Approximate values from a learned model (not simulated directly)

When the (01-18) surface of Pb3ZnSe4 [R-3m] is calculated with ML-r2SCAN+rVV10, the γ_surf is 0.34 J m-2.

We ran ML-r2SCAN+U on orthorhombic MgSiN2(100) surface [Pna2_1, No. 33] and found that its γ_surf is 2.18 J m-2.

When tetragonal Sc5HfCo4(101) surface [P4/mmm, No. 123] is calculated with ML-r2SCAN, the γ_surf is 1.84 J m-2.

We ran ML-r2SCAN+rVV10 on rhombohedral Tm(11-20) surface [R-3m, No. 166] and found that its γ_surf is 1.31 J m-2.

We ran ML-r2SCAN+rVV10 on monoclinic Sr2PtP(10-2) surface [P2_1/m, No. 11] and found that its γ_surf is 0.73 J m-2.

We ran ML-r2SCAN on triclinic La13Pb2(01-1) surface [P-1, No. 2] and found that its γ_surf is 0.73 J m-2.

We ran ML-r2SCAN on the (010) surface of SrRh2Si2 [Fddd] and found that its γ_surf is 1.34 J m-2.

When cubic Si(100) surface [Fd-3m, No. 227] is calculated with ML-r2SCAN, the γ_surf is 1.48 J m-2.

When the (01-12) surface of Rb2Sr(SeO3)2 [R-3m] is calculated with ML-r2SCAN, the γ_surf is 0.31 J m-2.

We ran ML-r2SCAN+rVV10 on trigonal Ce2N2Te(10-12) surface [P-3m1, No. 164] and found that its γ_surf is 0.93 J m-2.

We ran ML-r2SCAN on orthorhombic ZrNiBeB(010) surface [Cmcm, No. 63] and found that its γ_surf is 2.39 J m-2.

When tetragonal Zn5Pt3(100) surface [I4/mcm, No. 140] is calculated with ML-r2SCAN, the γ_surf is 1.26 J m-2.